Estimated by a model fitted to DFT

* film of PaIr3 (111) on Bi3Se4 (0001): surrogate r2SCAN+rVV10 work of separation 2.1 J/m²
* Fm-3m CaF2(111) on P-3m1 BaMg2P2(0001): surrogate r2SCAN+rVV10 work of separation 0.5 J/m²